Compound & Symmetry & System & Functional & Remark & Result \\
\hline
Fe2Si & P-62m & (11-21) surface & ML-RPBE & - & adsorption energy of H by RPBE -0.60 eV \\
amorphous Ge20Sb23S45Te12 & - & - & ML-r²SCAN with HSE06's shift & a learned potential made the glass; this method failed a lab check & predicted Tauc gap 1.15 eV \\
Hf(0001) [P6$_3$/mmc] with a NdOCl(001) [P4/nmm] overlayer & - & - & ML-r²SCAN+rVV10 & this method failed a lab check & work of separation 1.25 J/m² \\
amorphous SiO$_2$/HfO$_2$ gate stack with 10.9×10¹⁴ cations/cm² in its 50% La–50% Zr oxide dipole layer & - & - & ML-DFT (r2SCAN) & a learned potential made the glass; this method failed a lab check; the HfO2 is largely crystalline & threshold shift -0.400 V \\
W(110)–corundum-type Ga$_2$O$_3$(11−20) interface & - & - & ML-r²SCAN+rVV10 with HSE06 band edges & - & electron barrier 0.45 eV \\
Li$_2$Pd$_5$P$_3$ & Cmc2$_1$ & (130) surface plane & ML-DFT (r2SCAN) & - & work function 4.42 eV \\
ThPtAl$_3$ & I4mm & - & ML-DFT (r2SCAN) & - & shear modulus 60 GPa \\
europium telluride (EuTe) & Fm-3m & (100) surface plane & ML-r²SCAN+rVV10 & - & work function 2.92 eV \\